Formula, Space group, Case, Theory, Result
Si9H16O5S, P21, -, ML-r²SCAN+rVV10 shifted to the HSE06 gap, refractive index at long wavelengths 1.73
cuprite Cu2O(110) covered by brownmillerite Ba2In2O5(100), -, -, ML-r²SCAN+rVV10, shortest distance across 1.76 Å
Ca4ZnGe3, P4/mmm, -, ML-r2SCAN, absorption of a small sphere in water (700 to 1350 nm) 6.32 μm²/μm³
LiAc4AgO8, Cmmm, at 300 K, ML-r2SCAN, isochoric heat capacity 2.28 MJ/(m³ K)
LuZrO4, P-1, evaluated at temperature T = 300 K, ML-r2SCAN, lattice thermal conductivity 7.9 W/(m K)
AgGeO(TaO4), C2/c, -, ML-r2SCAN, transverse sound speed 2.41 km/s
FeIrGe, P3m1, -, ML-r2SCAN, volume 13.9 Å³/atom
Sc4Ru3Ga, R-3m, -, ML-r2SCAN, resistivity times mean free path along worst axis 16.5 ×10⁻¹⁶ Ω m²